# Estimates from a network trained on simulations for materials that may not exist (not simulated directly)

Crystal & Method & Remark & Unrelaxed work of separation [J m⁻²] \\
\hline
Sb$_3$Al on top of a-Al$_2$O$_3$ & ML-r2SCAN & a learned potential made the glass & 0.9 \\
largely disordered SrTi on top of a-ZrO$_2$, with 2 interfacial O atoms per nm² & ML-r2SCAN & a learned potential made the glass & 4.1 \\
Au$_3$Ta on top of a-HfO$_2$, with 4.5 interfacial O atoms per nm² & ML-r2SCAN & a learned potential made the glass & 3.2 \\
largely disordered Tl$_3$Zr on top of a-HfSiO$_4$ & ML-r2SCAN & a learned potential made the glass & 0.8 \\
W$_3$Ni on top of a-HfO$_2$, with 4.5 interfacial O atoms per nm² & ML-r2SCAN & a learned potential made the glass & 3.1 \\
Co3Rh on amorphous ZrO2 with 7 O/nm² between them & ML-r2SCAN & a learned potential made the glass & 2.5 \\
BeHf on top of a-ZrO$_2$ & ML-r2SCAN & a learned potential made the glass & 4.3 \\
Os$_3$Ba on top of a-Al$_2$O$_3$ & ML-r2SCAN & a learned potential made the glass & 1.5 \\
crystalline Hf3MoC4 on amorphous HfO2 with 7 O/nm² between them & ML-r2SCAN & a learned potential made the glass & 3.0 \\
AlPd on top of a-SiO$_2$ & ML-r2SCAN & a learned potential made the glass & 0.5 \\
largely disordered Nb$_3$Bi on top of a-HfO$_2$, with 4.5 interfacial O atoms per nm² & ML-r2SCAN & a learned potential made the glass & 2.8 \\
largely disordered GaZr on top of a-SiO$_2$ & ML-r2SCAN & a learned potential made the glass & 1.8 \\
SbTi on top of a-ZrO$_2$ & ML-r2SCAN & a learned potential made the glass & 1.6 \\
crystalline MoTiN2 on amorphous HfO2 with 2 O/nm² between them & ML-r2SCAN & a learned potential made the glass & 3.5 \\
AlRu on top of a-Al$_2$O$_3$, with 2 interfacial O atoms per nm² & ML-r2SCAN & a learned potential made the glass & 2.3 \\
Hf$_3$Ni on top of a-Al$_2$O$_3$, with 7 interfacial O atoms per nm² & ML-r2SCAN & a learned potential made the glass & 2.9 \\